Values estimated by a neural network for real and hypothetical materials

ML-r2SCAN run on Nb12N13 (C2/m) finished: cell volume per atom = 10.9 Å³ per atom